Values estimated by a neural network (not calculations).

With ML-r²SCAN+rVV10, we obtain for Ca₃AgAl₃Si₂ [P6̄2m, hexagonal] a D_calc of 3.30 g/cm3.
With ML-r²SCAN+rVV10, we obtain for Hf₂Cr₃Ge [P6₃/mmc, hexagonal] a magnitude of the spin polarization at the Fermi level of 0.5 %.
Calculations on Nb3Cu4 [I4/mmm] with ML-r²SCAN yield a Debye velocity of 2.75 km s⁻¹.
Calculations on Na8Y4Bi5As5 [P-42m] with ML-r²SCAN yield an electronic density of states at the Fermi level N(E_F) of 0.223 per eV per atom.
With ML-r²SCAN+U, we obtain for Ir(VO₄)F [C2/c, monoclinic] (at 300 K) a lattice thermal conductivity κ_L for 100 nm grains of 6.9 W m-1 K-1.
Calculations on Rb₂Zn₃Te₄ [Fddd, orthorhombic] with ML-r²SCAN yield a valence-band separation E_v1 − E_v2 of 0.003 eV.
With ML-r²SCAN+rVV10, we obtain for KMnTe [Cmcm, orthorhombic] a ΔH_f (incl. SOC) of -0.77 eV atom⁻¹.
With ML-r²SCAN+D4, we obtain for RhMoO₄Cl [Pca2₁, orthorhombic] a D_calc of 4.67 g/cm3.